Estimates for ideal, clean interfaces

ML-predicted r²SCAN+rVV10 gives I41/amd TiO2(101) on Cmc21 K2Se3(100) a work of separation of 0.54 J/m^2.
ML-predicted r²SCAN+rVV10 gives a BaAg<sub>2</sub>(112)/FeAl<sub>6</sub>(100) stack a work of separation of 1.74 J/m^2.
ML-predicted r²SCAN+rVV10 gives a Ta<sub>2</sub>N(0001)/BaCO<sub>3</sub>(001) stack (remark: this method failed a lab check: work of separation) a work of separation of 0.82 J/m^2.
ML-predicted r²SCAN+rVV10 predicts that a Fe<sub>2</sub>B(211)/YGa<sub>2</sub>(10-11) stack has a work of separation of 2.85 J/m^2.
ML-predicted r²SCAN+rVV10 predicts that a LaMg<sub>2</sub>(110)/TaNi<sub>3</sub>(010) stack has a work of separation of 3.59 J/m^2.
ML-predicted r²SCAN+rVV10 predicts that a TbMg(111)/SrCaSn(100) stack (remark: this method failed a lab check: work of separation) has a work of separation of 1.34 J/m^2.
ML-predicted r²SCAN+rVV10 predicts that a Pb(111)/PbZrO<sub>3</sub>(011) stack (remark: this method failed a lab check: work of separation) has a work of separation of 0.54 J/m^2.
ML-predicted r²SCAN+rVV10 gives P6/mmm YGa2(0001) on P63/mmc Ru(10-10) a work of separation of 3.71 J/m^2.
ML-predicted r²SCAN+rVV10 gives a ScB<sub>2</sub>(11-20)/CrO<sub>2</sub>(100) stack a work of separation of 3.41 J/m^2.
ML-predicted r²SCAN+rVV10 predicts that a PtCoO<sub>2</sub>(0001)/NbSb<sub>2</sub>(10-1) stack has a work of separation of 3.53 J/m^2.
ML-predicted r²SCAN+rVV10 predicts that a MoP<sub>2</sub>(111)/hexagonal NbN(10-11) stack has a work of separation of 3.59 J/m^2.
ML-predicted r²SCAN+rVV10 gives I4/mcm Ta5Si3(101) on P-3m1 BaMg2Bi2(0001) (remark: this method failed a lab check: work of separation) a work of separation of 1.86 J/m^2.